Compound & Symmetry & System & Method & Remark & Result \\
\hline
Sr2LaO3I & P4/nmm & - & ML-r2SCAN & without LO-TO splitting & top optical phonon 520 cm-1 \\
YOF (0001)/In (101) interface & - & - & ML-r²SCAN+rVV10 with HSE06 band edges & - & electron barrier 2.67 eV \\
Sn3Hf on amorphous Al2O3 & - & - & ML-r2SCAN & a learned potential made the glass; this method failed a lab check & effective work function 4.27 eV \\
glassy (SiO2)0.471(Al2O3)0.235(ZnO)0.222(Lu2O3)0.072 & - & - & ML-r²SCAN+rVV10 & a learned potential made the glass & formation energy -2.95 eV/atom \\
Ba2Sr4Pd & P2/m & (112) surface & ML-r2SCAN & - & work function 2.52 eV \\
Cr2VO5 & C2/c & (10-1) surface & ML-RPBE & - & adsorption energy of C by RPBE 3.75 eV \\
Ge4CN3 & R-3m, No. 166 & - & ML-PBEsol & - & phonon-limited resistivity at 300 K 20.8 μΩ cm \\
Sr5Nb2V3O15 & C2/c, No. 15 & - & ML-r²SCAN+U & without LO-TO splitting & top optical phonon 834 cm-1 \\
Mg4TeS3 & R-3m, No. 166 & (11-23) face & ML-r²SCAN+rVV10 & - & ionization energy 4.46 eV \\
amorphous Si79Mg21 oxynitride with 25% N & - & - & ML-r2SCAN & a learned potential made the glass & static dielectric constant 6.36 \\
Sc2HfCo9 & R-3m, No. 166 & - & ML-r2SCAN & - & plasma frequency 3.17 eV \\
Nb2PdTe6 in bilayer form & - & - & ML-r²SCAN+rVV10 & this method failed a lab check & work of separation 0.360 J/m² \\
cubic CsBr (110)/orthorhombic Gd3GaO6 (110) interface & - & - & ML-r²SCAN+rVV10 with HSE06 band edges & 4f levels left out & valence offset (film less substrate) -0.24 eV \\
Ba5Sr5Sb4O20 & Cmc21, No. 36 & O_i, at the allowed chemical potentials that minimize its formation energy & ML-r²SCAN+rVV10 with HSE06 band edges & further charges may be stable & formation energy with Fermi level in mid gap 1.44 eV \\
amorphous Hf51Al26Zr19Nb4 oxynitride with 48% N & - & - & ML-r²SCAN+rVV10 & a learned potential made the glass & Young's modulus 162 GPa \\
glassy P0.63Mg0.37O1.775N0.113 & - & - & an ML model of a learned potential & - & density 2.78 g/cm³ \\